1. LuHf2TiN5 [Cmc2_1]: ML-r2SCAN meta-GGA predicted direct band gap 0.9 eV
2. C15H12Br2N2 [P-1]: ML-HSE06 hybrid DFT predicted direct band gap 4.0 eV
3. Fr5Li3Ga6TiF30 [Cm]: ML-r2SCAN meta-GGA predicted direct band gap 4.7 eV
4. C2H12Cu2N2O10P2 [P2_1/c]: ML-r²SCAN+U+rVV10 predicted direct band gap 2.5 eV